A fitted model's guesses for real and hypothetical materials

In0.625Al0.3125Ga0.0625As/Al0.0625Ga0.9375As0.5Sb0.5 heterojunction on InP(110)
functional: ML-HSE06 + SOC
remark: this method failed a lab check
valence band offset ΔEv (positive if lower in Al0.0625Ga0.9375As0.5Sb0.5): -0.48 eV

Ca2BiNbO6 (space group P-3m1)
functional: ML-r²SCAN
electron band mass: 0.98 m_0